Surrogate-model predictions (not first-principles results)

| crystal | space group | theory | remark | result |
|---|---|---|---|---|
| Li8La10C2S17 | #8 | ML-DFT (r2SCAN) | - | estimated band gap E_g 1.03 eV |
| Cs3K21Se7SF8 | #31 | ML-hybrid DFT (HSE06) | - | estimated band gap E_g 3.10 eV |
| Pd2C | #55 | ML-DFT (r2SCAN) | - | free-carrier plasma frequency 3.80 eV |
| (114)-oriented Sr3Au4Ta4 surface | #71 | ML-DFT (r2SCAN) | - | E_vac − E_F 3.23 eV |
| SrAuF6 | #2 | ML-DFT (r2SCAN) | - | effective mass of electrons 11.9 m0 |
| AuSn on Si(001), with segregated Al | - | ML-r2SCAN with HSE06 band edges | this method failed a lab check | Schottky barrier Φ_n 0.63 eV |
| F-43m InP(110) on P42/mbc SeO2(100) | - | ML-r2SCAN+rVV10 | this method failed a lab check | work of separation W_sep 0.48 J m⁻² |
| NiCu on amorphous Al2O3 | - | ML-DFT (r2SCAN) | a learned potential made the glass | unrelaxed W_sep 1.24 J m⁻² |